* N₄Sn₃Y₆ (No. 187), (0001) surface plane: ML-PBEsol surface energy γ 0.7 J m⁻²
* CoIn₂Ti (No. 123), (212) surface plane: ML-r2SCAN surface energy γ 1.2 J m⁻²
* O₆Pb₂RuY (No. 12), (111̄) surface plane: ML-r2SCAN surface energy γ 0.9 J m⁻²
* AlCsSi (No. 129), (113) surface plane: ML-r2SCAN surface energy γ 0.2 J m⁻²
* AsO₆RbTi₂ (No. 147), (0001) surface plane: ML-r2SCAN surface energy γ 0.2 J m⁻²
* Co₃Si₈Ta₉Zr₈ (No. 194), (101̄3) surface plane: ML-r2SCAN surface energy γ 2.4 J m⁻²
* LuSn2S3 (P-3m1), (10-11) surface: ML-r²SCAN+rVV10 surface energy γ 0.3 J m⁻²
* dimolybdenum nitride (No. 162), (101̄1) surface plane: ML-r2SCAN surface energy γ 2.7 J m⁻²
* CaGa₄O₁₅Si₃Sn (No. 11), (001) surface plane: ML-r2SCAN surface energy γ 0.8 J m⁻²
* PbS₆SrTi₂ (No. 11), (100) surface plane: ML-r2SCAN surface energy γ 0.3 J m⁻²
* BaLa2NiSe5 (Immm), (013) surface: ML-r²SCAN+U surface energy γ 0.5 J m⁻²
* Al₂Au₃Rb₂ (No. 199), (100) surface plane: ML-r²SCAN+rVV10 surface energy γ 0.6 J m⁻²
* KNb5Pt2 (Immm), (013) surface: ML-r²SCAN+rVV10 surface energy γ 1.6 J m⁻²
* Mg2SiO4 (Fd-3m), (100) surface: ML-r²SCAN+rVV10 surface energy γ 1.8 J m⁻²
* Rb₂Se₄Te (No. 12), (131) surface plane: ML-r2SCAN surface energy γ 0.2 J m⁻²
* NiS₂Sr (No. 129), (112) surface plane: ML-r2SCAN surface energy γ 0.6 J m⁻²
* Ca₂OZr₆ (No. 225), (110) surface plane: ML-r2SCAN surface energy γ 1.3 J m⁻²
* C₅Ca₄Rh₃ (No. 12), (001) surface plane: ML-r2SCAN surface energy γ 1.0 J m⁻²
* Ba₂CrMgO₆ (No. 225), (111) surface plane: ML-r2SCAN surface energy γ 0.9 J m⁻²
* alpha-B₂FeO₄, (001) surface plane: ML-r²SCAN+U surface energy γ 0.8 J m⁻²
* N₃Zn₁₁ (No. 38), (051) surface plane: ML-r2SCAN surface energy γ 0.8 J m⁻²
* BiCs₂LaS₄ (No. 5), (001) surface plane: ML-r²SCAN+rVV10 surface energy γ 0.4 J m⁻²
* YIn2Ga2 (P4/mbm), (001) surface: ML-r2SCAN surface energy γ 0.7 J m⁻²
* Ca₆Mg₂P (No. 225), (210) surface plane: ML-r2SCAN surface energy γ 0.6 J m⁻²